FrGeSe3 (space group P-31m), neutral Fr vacancy, Fr-rich by ML-r2SCAN+rVV10 → unrelaxed E_form 4.40 eV